Surrogate-model predictions

m-hafnium oxide, interstitial Li complexed with interstitial N / estimated DFT-HSE06 / binding energy (positive if they attract) (Li_i(+1) + N_i(+3) → Li_i–N_i(+4)): -0.15 eV